Formula, Functional, Remark, E_c − E_F at the interface [eV]
Fe/AlP(001), ML-r²SCAN with HSE06 band edges, this method failed a lab check, 0.68
"TiCo3/Si(111), with S segregated at the interface", ML-r²SCAN with HSE06 band edges, this method failed a lab check, 0.49
PdSn/AlAs(001), ML-r²SCAN with HSE06 band edges, this method failed a lab check, 0.94
VB2 on Ge(001), ML-r²SCAN with HSE06 band edges, this method failed a lab check, 0.60
ZrRh3/H-terminated diamond(001), ML-r²SCAN with HSE06 band edges, this method failed a lab check, 4.33
YS on H-terminated diamond(001), ML-r²SCAN with HSE06 band edges, this method failed a lab check, 4.18
TiSb/AlGaSb2(001), ML-r²SCAN with HSE06 band edges, this method failed a lab check, 0.48
BaGe on AlN(0001), ML-r²SCAN with HSE06 band edges, this method failed a lab check, 1.57
NbPd3 on 3C-SiC(001), ML-r²SCAN with HSE06 band edges, this method failed a lab check, 0.72
ZrGe/GaN(10-10), ML-r²SCAN with HSE06 band edges, this method failed a lab check, 0.77
Er2Pt/AlGaN2(0001), ML-r²SCAN with HSE06 band edges, this method failed a lab check; 4f levels left out, 1.20
Y3Si5/GaN(000-1), ML-r²SCAN with HSE06 band edges, this method failed a lab check, 0.06